Rough figures, taken from calculations and perturbed at random.

For the binding energy for (Hf_{In}-V_{Ga})⁺¹ from Hf_{In}⁺¹ + V_{Ga}⁰ (energy cost of separating the pair) for the vacancy–hafnium complex (V_{Ga}–Hf_{In}) in InGaZnO₄ (P2/m, alloy with ordered site occupancy) (remark: the host may rearrange around Hf_In–v_Ga(+1); Hf_In–v_Ga can rearrange into a lower defect; the host may rearrange around v_Ga(0); v_Ga can rearrange into a lower defect), the approximate r²SCAN value is 0.48 eV.
For reference, the approximate r²SCAN binding energy for (Al_{Ti}-Mg_{Ti})⁻³ from Al_{Ti}⁻¹ + Mg_{Ti}⁻² (energy cost of separating the pair) for Al on Ti's site next to Mg on Ti's site in rutile TiO2 (P42/mnm) (remark: sensitive to the host's soft mode) is -0.03 eV.
The binding energy for Fermi level at the host's own trapped hole's level (energy cost of separating the pair) for the germanium–aluminum complex (Ge_{La}–Al_{La}) in hexagonal La₂O₃ (P3̄m1), according to approximate HSE, is -0.38 eV.
[approximate r²SCAN] The binding energy for (Ti_{Hf}-Nᵢ)⁺³ from Ti_{Hf}⁰ + Nᵢ⁺³ (energy cost of separating the pair) for the nitrogen–titanium complex (Nᵢ–Ti_{Hf}) in monoclinic HfO₂ (remark: Ti_Hf–N_i can rearrange into a lower defect; N_i can rearrange into a lower defect) is about 0.42 eV.
Q: What is the approximate HSE binding energy for EF = Ev + Eg/2 (energy cost of separating the pair) for F on O's site next to a vacancy of O in HfSiO4 (I41/amd)? A: 0.7 eV.
According to approximate r²SCAN, the binding energy for (Hf_{Al}-V_{O})⁺¹ from Hf_{Al}⁺¹ + V_{O}⁰ (energy cost of separating the pair) for the vacancy–hafnium complex (V_{O}–Hf_{Al}) in corundum (Al₂O₃) equals about 0.3 eV.
Here the binding energy for EF = Ev + Eg/2 (energy cost of separating the pair) for F on O's site next to a vacancy of O in alpha-quartz GeO2 (P3121) is given by approximate HSE as about 0.09 eV.
Modelling the tellurium–antimony complex (Te_{Si}–Sb_{Si}) in diamond cubic Si with approximate HSE, one finds that the binding energy for EF = Ev + Eg/2 (energy cost of separating the pair) is -0.89 eV.
The entry for the silicon–arsenic complex (Si_{Ga}–As_{Ga}) in ZB GaAs records the approximate HSE binding energy for (As_{Ga}-Si_{Ga})⁺³ from As_{Ga}⁺² + Si_{Ga}⁺¹ (energy cost of separating the pair) as 0.11 eV.
The approximate PBE0 data give the binding energy for (Sr_{La}-V_{La})⁻⁴ from Sr_{La}⁻¹ + V_{La}⁻³ (energy cost of separating the pair) for the vacancy–strontium complex (V_{La}–Sr_{La}) in hexagonal La₂O₃ (P3̄m1) as -0.09 eV.
As for F on O's site next to F on O's site in alpha-quartz SiO2 (P3221), the binding energy for p-type limit, EF = Ev (energy cost of separating the pair) with approximate HSE comes out at about -0.54 eV.
The approximate r²SCAN value of the binding energy for (In_{Ge}-In_{Ge})⁻² from In_{Ge}⁻¹ + In_{Ge}⁻¹ (energy cost of separating the pair) for the indium–indium complex (In_{Ge}–In_{Ge}) in diamond-cubic Ge (Fd3̄m) is -1.08 eV.
As for the tin–iron complex (Sn_{Ga}–Fe_{Ga}) in monoclinic Ga₂O₃, the binding energy for (Fe_{Ga}-Sn_{Ga})⁰ from Fe_{Ga}⁻¹ + Sn_{Ga}⁺¹ (energy cost of separating the pair) with approximate HSE comes out at 0.3 eV.
For the binding energy for EF = Ev + Eg/2 (energy cost of separating the pair) for Sc on Si's site next to interstitial H in 4H-SiC (P63mc), the approximate HSE value is about 2.3 eV.
In the case of the vacancy–tungsten complex (V_{In}–W_{In}) in InGaZnO₄ (P2/m, alloy with ordered site occupancy) (remark: W_In(+3) may not be converged), the binding energy for (W_{In}-V_{In})⁺² from W_{In}⁺³ + V_{In}⁻¹ (energy cost of separating the pair) from approximate PBE0 is 2.06 eV.
The binding energy for (Ga_{Al}-La_{Al})⁺² from Ga_{Al}⁰ + La_{Al}⁺² (energy cost of separating the pair) for the lanthanum–gallium complex (La_{Al}–Ga_{Al}) in alpha-Al₂O₃, according to approximate HSE, is 0.1 eV.
